ML-r2SCAN gives NaAcTiO4 (P4/nmm) a F_vib including zero-point energy at 50 K of 56 meV/atom.
ML-r2SCAN gives AlBMgO₄ (#4) a F_vib including zero-point energy at 50 K of 101 meV/atom.
ML-r2SCAN gives AsCrMn₅Sb₄Se (#15) a F_vib including zero-point energy at 50 K of 25 meV/atom.
ML-r2SCAN+U gives O₄ReTi (#12) a F_vib including zero-point energy at 50 K of 72 meV/atom.
ML-r2SCAN predicts that SrSnB2S6 (R-3) has a F_vib including zero-point energy at 50 K of 55 meV/atom.
ML-r2SCAN gives CdMgO₂ (#33) a F_vib including zero-point energy at 50 K of 61 meV/atom.
ML-r2SCAN predicts that BaLaNO (#29) has a F_vib including zero-point energy at 50 K of 38 meV/atom.
ML-r2SCAN gives Ba₃O₉PtScSn (#12) a F_vib including zero-point energy at 50 K of 55 meV/atom.
ML-r2SCAN gives F₆IrMg (#148) a F_vib including zero-point energy at 50 K of 56 meV/atom.
ML-r2SCAN predicts that Ag₄₇RhS₂₄ (#38) has a F_vib including zero-point energy at 50 K of 22 meV/atom.
ML-r2SCAN+U predicts that GeNaO₅U (#15) has a F_vib including zero-point energy at 50 K of 61 meV/atom.
ML-r2SCAN predicts that Al₂Nb (#191) has a F_vib including zero-point energy at 50 K of 46 meV/atom.
ML-r2SCAN+U predicts that Co₂ErEuO₁₂Te₂ (#163) has a F_vib including zero-point energy at 50 K of 73 meV/atom.
ML-r2SCAN+rVV10 gives AgCdAlS3 (Cm) a F_vib including zero-point energy at 50 K of 38 meV/atom.
ML-r2SCAN+U predicts that Cu₃Fe₄O₁₂Sr (#204) has a F_vib including zero-point energy at 50 K of 65 meV/atom.
ML-r2SCAN+rVV10 predicts that As₆Cs₃K (#74) has a F_vib including zero-point energy at 50 K of 18 meV/atom.